Estimates, from a fitted model

# ML-estimated fundamental gap [eV]; ML-estimated volume per atom V₀ [Å³ per atom]
BaCuTeAu = 1.43, 26
HfTl2Bi0.03Pb0.97S4 = 1.45, 25
SrZn1.96Mg0.04P2 = 1.66, 21
In1.7Ga0.3O3 = 3.32, 12.4
Sr2ScGaTe5 [Cmc2_1, #36] = 1.04, 32
Gd2Mn2Se0.5S1.5O3 = 1.87, 16.1
CdS0.17Te0.83 = 1.44, 32
Sc0.4Cr0.6TlS2 = 0.91, 21